Surrogate-model predictions

2H-AlN, Ge–Sr defect pair (Ge(Al)–Sr(Al)); ML-HSE06 hybrid DFT (remark: shallow levels aren't counted); transition level above valence band (+2/+1) 0.31 eV
zinc-blende Si0.5Ge0.5, In–Se defect pair (In(Ge)–Se(Si)), modeled as an ordered alloy; ML-HSE06 hybrid DFT (remark: shallow levels aren't counted); transition level above valence band (0/-1) 1.04 eV
wurtzite GaN in P6_3mc, defect pair of a Li substitutional on Ga and vanadium in an interstitial position; surrogate HSE06 hybrid DFT (remark: shallow levels aren't counted); transition level above valence band (0/-1) 3.07 eV
diamond-cubic Ge in Fd-3m, Mg–O defect pair (Mg(Ge)–O(i)); ML-estimated HSE06 hybrid DFT (remark: shallow levels aren't counted); transition level above valence band (0/-2) 0.1 eV
β-Si3N4, Be–Zr defect pair (Be(Si)–Zr(Si)); ML-predicted HSE06 hybrid DFT (remark: shallow levels aren't counted); transition level above valence band (-2/-3) 5.66 eV
rhombohedral perovskite LaAlO3, Ca–Li defect pair (Ca(La)–Li(Al)); estimated HSE06 hybrid DFT (remark: shallow levels aren't counted); transition level above valence band (-2/-3) 1.19 eV
c-BN, Cd–Lu defect pair (Cd(B)–Lu(B)); estimated HSE06 hybrid DFT (remark: shallow levels aren't counted); transition level above valence band (0/-1) 1.73 eV
rutile (TiO2), Al–Si defect pair (Al(Ti)–Si(Ti)); ML-HSE06 hybrid DFT (remark: shallow levels aren't counted); transition level above valence band (+1/-1) 0.48 eV
2H-WSe2 in P63/mmc, As on W's site next to P on Se's site; ML-predicted HSE06 hybrid DFT (remark: shallow levels aren't counted); transition level above valence band (0/-1) 0.76 eV
α-Al2O3 in R-3c, Nb–P defect pair (Nb(Al)–P(Al)); surrogate HSE06 hybrid DFT (remark: shallow levels aren't counted); transition level above valence band (0/-1) 5.8 eV
α-quartz GeO2, Lu–vacancy defect pair (Lu(Ge)–V(O)); ML-HSE06 hybrid DFT (remark: shallow levels aren't counted); transition level above valence band (+2/+1) 0.82 eV
monoclinic HfO2 in P21/c, As on O's site next to Y on Hf's site; surrogate HSE06 hybrid DFT (remark: shallow levels aren't counted); transition level above valence band (+6/+4) 1.09 eV